* Pm-3m LaCd(111) on P4/nmm BiOCl(001): ML-r²SCAN+rVV10 with HSE06 band edges (remark: this method failed a lab check) n-type Schottky barrier height -0.2 eV
* amorphous Si47Mg42Sr11 oxynitride with 20% N: an ML model of a learned potential ρ 3.0 g/cc
* 1L-BiOCl in contact with Mg(0001): ML-r²SCAN+rVV10 unrelaxed separation energy per unit area 0.3 J m⁻²
* sinoite-type Si2N2O(110)/Hf(0001) interface: ML-r²SCAN+rVV10 (remark: this method failed a lab check) interface separation energy 2.9 J m⁻²